# Estimates from a network trained on simulations for materials that may not exist (not simulated directly)

ML-r2SCAN shifted to the HSE06 gap run on O6 Sr1 Ti1 Y2 (C222) finished: refractive index at 589 nm = 2.0
ML-r2SCAN shifted to the HSE06 gap run on Ca1 H6 Mg1 Sr1 (I-4c2) finished: refractive index at 589 nm = 2.0
ML-r2SCAN shifted to the HSE06 gap run on spinel Er2CdS4 finished: refractive index at 589 nm = 2.5
ML-r2SCAN shifted to the HSE06 gap run on Y2HfSe5 (C2/c) finished: refractive index at 589 nm = 3.2